{"compound": "face-centered cubic Zn", "system": "dilute solid solution of sulfur", "method": "ML-r2SCAN", "ΔH_sol (elemental solute reference) [eV]": 0.71}
{"compound": "Ni", "system": "dilute solid solution of gallium", "method": "ML-r2SCAN", "ΔH_sol (elemental solute reference) [eV]": -0.98}